Please note that all values here are machine-learned estimates of the indicated method's results, not actual calculations or measurements. Some random noise has been added.

We consider an interface holding O impurities at 1.3e15 cm⁻² between NiAl(110) and fluorite-structured CoSi2(111) (remark: not checked against measurements), for which the surrogate r²SCAN film-substrate work of separation (including relaxation, with the impurity remaining on the surface where it is more stable) is 0.7 J/m².
In the case of Ni at an interstitial site attached to a monovacancy with four Sb substituted in its first shell in diamond-cubic Ge (Fd-3m, #227), the sequential binding energy (energy with which the preformed neutral cluster holds one further neutral interstitial) from surrogate HSE is 2.2 eV.
The surrogate HSE result for the E_bind for neutral pair from neutral constituents (> 0 is attractive) of interstitial Ti adjacent to H replacing C (Ti_i–H_C) in zinc-blende SiC is 3.7 eV.
Property: segregation energy (best interface site versus semiconductor bulk, negative values favour pile-up); system: an extra Al atom between lattice sites at the junction of Os and Si(111) (remark: an idealized interface); surrogate r²SCAN value: -3.0 eV.
Property: association energy (neutral pair from neutral constituents, > 0 is attractive); system: a sulfur interstitial next to niobium at the aluminum position in zinc-blende AlAs; surrogate HSE value: 2.6 eV.
With exchange and correlation described by surrogate HSE, the binding energy (positive if they attract) (between neutral defects) for a defect pair of a substitutional Se impurity and a substitutional Sb impurity in α-Ge is about 0.9 eV.
Evaluating the interfacial work of separation (both surfaces relaxed, impurity retained by the one that binds it more strongly) for the NiAl(110)/HfO2(111) (baddeleyite type) stack with H at an areal density of 8.9 nm^-2 between the layers (remark: not checked against measurements) with surrogate r²SCAN gives about 0.69 J/m².
Checked the surrogate HSE interstitial detachment energy (cost of moving the added interstitial far from the cluster, all species neutral) for an interstitial vanadium atom attached to a vacancy whose nearest neighbours include three As in diamond-cubic Ge and got 2.9 eV.
Question: For Si on P's site next to interstitial Zr in zinc-blende GaP (F-43m), what is the binding energy (positive if they attract) (between neutral defects) in surrogate HSE? Answer: 2.6 eV.
